TiN (001)/tetragonal zirconia-type HfO<sub>2</sub> (001) interface
functional: ML-r²SCAN+rVV10 with HSE06 band edges
Φ<sub>Bn</sub>: 1.25 eV

Ir (001)/CaF<sub>2</sub> (110) interface
functional: ML-r²SCAN+rVV10 with HSE06 band edges
Φ<sub>Bn</sub>: 4.88 eV

Os (0001)/YTaO<sub>4</sub> (−111) interface
functional: ML-r²SCAN+rVV10 with HSE06 band edges
Φ<sub>Bn</sub>: 2.14 eV

Ca (111)/ZnTiO<sub>3</sub> (0001) interface
functional: ML-r²SCAN+rVV10 with HSE06 band edges
Φ<sub>Bn</sub>: 0.66 eV